ML estimates for real and hypothetical materials (not first-principles results)

Compound; Method; n-type SBH [eV]
Pt(111)/Al2SiO5(001); ML-r2SCAN+rVV10 with HSE06 band edges; 4.39
Mo(110) on ZrO2(−111) (baddeleyite structure); ML-r2SCAN+rVV10 with HSE06 band edges; 1.38
Ga(010)/TiO2-terminated BaTiO3(001); ML-r2SCAN+rVV10 with HSE06 band edges; -0.02
TiN(001)/ZrO2-terminated BaZrO3(001); ML-r2SCAN+rVV10 with HSE06 band edges; 0.72
Au(001)/LaAlO3(10−14); ML-r2SCAN+rVV10 with HSE06 band edges; 2.06
Fe(110)/CaWO4(001); ML-r2SCAN+rVV10 with HSE06 band edges; 1.30
Cu(001)/AlF3(01−12); ML-r2SCAN+rVV10 with HSE06 band edges; 1.95
Sn(100) on La2SiO5(−101) (X1 oxyorthosilicate structure); ML-r2SCAN+rVV10 with HSE06 band edges; 2.78
Rh(001)/WO3(001); ML-r2SCAN+rVV10 with HSE06 band edges; 0.27
CuZn(110) on YF3(010) (β-YF3 structure); ML-r2SCAN+rVV10 with HSE06 band edges; 3.90
RuAl(110)/SrF2(111); ML-r2SCAN+rVV10 with HSE06 band edges; 3.27
Re(0001)/PbF2(111); ML-r2SCAN+rVV10 with HSE06 band edges; 2.32
Al(001) on SiO2(100) (rutile structure); ML-r2SCAN+rVV10 with HSE06 band edges; 2.30
V(110)/KBr(001); ML-r2SCAN+rVV10 with HSE06 band edges; 1.10
Cu3Au(111)/MgF2(110); ML-r2SCAN+rVV10 with HSE06 band edges; 3.07
Au(111)/NaF(110); ML-r2SCAN+rVV10 with HSE06 band edges; 4.63
Zr(0001) on KMgF3(110) (cubic perovskite structure); ML-r2SCAN+rVV10 with HSE06 band edges; 2.60
CuAu(101) on BN(0001) (layered boron nitride structure); ML-r2SCAN+rVV10 with HSE06 band edges; 3.53
V(110)/NaTaO3(001); ML-r2SCAN+rVV10 with HSE06 band edges; 0.03
Ta(110)/LiTaO3(10−10); ML-r2SCAN+rVV10 with HSE06 band edges; 0.84
TiAl(101)/CdF2(111); ML-r2SCAN+rVV10 with HSE06 band edges; 0.10
Bi(0001)/NaTaO3(001); ML-r2SCAN+rVV10 with HSE06 band edges; 0.42
Co(0001) on AlN(11−20) (wurtzite structure); ML-r2SCAN+rVV10 with HSE06 band edges; 2.95
Y(0001)/LaAlO3(10−14); ML-r2SCAN+rVV10 with HSE06 band edges; 0.80